Estimates, from a fitted model

For each compound: ML-estimated photoelectric work function [electron volts]; ML-estimated formation enthalpy [eV/atom]; ML-estimated α_L [10⁻⁶/K]
Te4AsP2 is 4.86 0.00 18.7
Sr0.7La0.3B6 is 2.53 -0.45 5.6
Yb0.5Zr0.5 (space group P63/mmc, hexagonal) is 3.08 -0.05 12.1
P2C12Te2F21 is 5.61 -1.36 30.8
SeCl6 is 6.12 -0.31 36.0
BaCo2P4 (space group Immm, orthorhombic) is 3.31 -0.71 10.4
SnTe2 is 5.13 -0.21 14.6
Ga0.15Rh1.85O3 is 5.57 -1.01 7.4
La0.29Sr0.71B6 is 2.53 -0.45 5.6
YSi6 is 4.45 -0.17 7.2
S0.96Se0.04 is 5.17 -0.02 31.1
Lu2Ge2Mg is 3.83 -0.78 12.7
PbBi1.85Sb0.15Te4 is 5.09 -0.23 16.3
ZrS0.87Se1.13 is 5.29 -1.62 13.5
Hf3Al0.34Si1.66 (space group P4/mbm, tetragonal) is 4.01 -0.78 8.7
CH5N2HgBr3 is 5.00 -0.31 34.0